Estimated by a model fitted to DFT

Q: What does ML-r2SCAN+rVV10 give for Fm-3m aluminum(111) covered by Fd-3m HfMo2(100)?
A: The separation work is 4.28 J m⁻².

Task: estimate the ML-r2SCAN+rVV10 result for P6_3/mmc thallium indium disulfide (10-12) covered by Fm-3m PtIn2(111) (remark: this method failed a lab check: work of separation).
Answer: separation work 0.71 J m⁻²